Neither calculated nor measured, every value below is a machine-learned model's estimate of what the named method would find. Some random noise has been added.

At the estimated HSE06 level, the E_b (neutral pair from neutral constituents, positive means attraction) for oxygen in an interstitial position next to gold at the silicon position in zincblende SiGe (ordered alloy phase) is 0.7 eV.
The table lists the estimated HSE06 E_bind for neutral defects (positive means attraction) for Sc on Si's site next to interstitial B in diamond cubic Si (Fd-3m) as 4.4 eV.
Estimated HSE06 | a substitutional bromine impurity paired with a substitutional tin impurity in Ge (germanium) | E_bind (neutral pair from neutral constituents, positive = bound) | about 0.9 eV
Evaluating the attachment energy (one extra neutral interstitial joining a neutral cluster, positive if bound) for diamond cubic Si (Fd-3m) containing an extra Mn atom between lattice sites attached to a vacancy with one Zn on neighbouring lattice sites with estimated HSE06 gives 2.3 eV.
Result for Cr at an interstitial site added to a single In4V defect in Ge (germanium), estimated HSE06 level, sequential binding energy (energy with which the preformed neutral cluster holds one further neutral interstitial): 1.82 eV.
Going by estimated HSE06, the trap binding energy (last interstitial only, all species neutral, positive if trapped) for the complex formed when one Mo atom in an interstitial position joins a cluster of two S substituted next to a vacancy in germanium should be 2.2 eV.
According to estimated HSE06, the binding energy (positive if they attract) (between neutral defects) for a Co–Pt defect pair (Co_i–Pt_Si) in zinc-blende SiGe (ordered alloy) equals about 1.6 eV.
Next is a pair made of a substitutional palladium atom and a substitutional rhenium atom in elemental silicon, where estimated HSE06 puts the E_bind (energy released on pairing) for neutral pair from neutral constituents at 0.6 eV.
Property: binding energy of the complex for neutral pair from neutral constituents (energy released on pairing); system: the Pt(Ge)-Co(i) associate in zinc-blende SiGe (an ordered alloy); estimated HSE06 value: 1.7 eV.
Density functional theory with estimated HSE06 puts the interstitial trapping energy (energy before capture minus energy after, neutral charge states throughout) for the Co interstitial bound to a single SV defect in diamond-cubic Ge (Fd-3m, no. 227) at 3.16 eV.
The short answer is that the estimated HSE06 binding energy (neutral defects, energy released on pairing) for a defect pair of a scandium dopant on a silicon site and an yttrium dopant on a silicon site (Sc(Si)–Y(Si)) in zinc-blende Si0.5Ge0.5 (ordered alloy structure) is 1.52 eV.
Result for the Sb(Ge)-Ni(Si) associate in zincblende Si0.5Ge0.5 (long-range-ordered alloy), estimated HSE06 level, Eb (energy cost of separating the pair) for neutral pair from neutral constituents: 1.66 eV.
Modelling the Br(Si)–Sb(Si) pair in zinc-blende Si0.5Ge0.5 (ordered mixed crystal) with estimated HSE06, one finds that the E_b for neutral defects (energy released on pairing) is 1.0 eV.
For the E_bind (neutral pair from neutral constituents, positive if bound) for Br on Ge's site next to Sc on Si's site in zinc-blende SiGe (F-43m, an ordered alloy), the estimated HSE06 value is 3.1 eV.
Here the binding energy (positive if they attract) (between neutral defects) for Ti on Ge's site next to interstitial Hf in diamond-cubic Ge (Fd-3m) is given by estimated HSE06 as 1.3 eV.
Note that the estimated HSE06 total neutral-cluster binding energy for a vacancy with one Zn and one Sn on neighbouring lattice sites in elemental silicon-I is about 3.03 eV.
